Rough figures, taken from calculations and perturbed at random

## alpha-Al2O3 in R-3c, interstitial H next to interstitial O
approximate HSE06 results
(+2/+1) thermodynamic transition level above the valence band edge: 0.24 eV

## 4H-SiC, Cl-C pair (Cl_C–C_i)
approximate HSE06 results
remark: Cl_C–C_i(+1) has rearranged away from the named sites; Cl_C–C_i(0) has rearranged away from the named sites
(+1/0) thermodynamic transition level above the valence band edge: 2.45 eV

## monoclinic HfO2 in P21/c, Ti-O pair (Ti_Hf–O_i)
approximate HSE06 results
(+2/+1) thermodynamic transition level above the valence band edge: 1.51 eV